Machine-learning estimates, not calculations

| Crystal | Space group | Case | Functional | Remark | Result |
|---|---|---|---|---|---|
| monoclinic HfO2 | P21/c | P on O's site next to a vacancy of O | ML-predicted DFT-HSE06 | shallow levels aren't counted | E$_{CBM}$ - E(-2/-3) 0.02 eV |
| θ-aluminum oxide | - | (Co$_\text{i}$ + As$_\text{O}$) complex | ML-DFT-HSE06 | shallow levels aren't counted | E$_{CBM}$ - E(+4/+3) 5.89 eV |
| bixbyite indium(III) oxide | Ia$\bar{3}$, #206 | (Se$_\text{O}$ + Re$_\text{In}$) complex | surrogate DFT-HSE06 | shallow levels aren't counted | E$_{CBM}$ - E(+2/+1) 0.44 eV |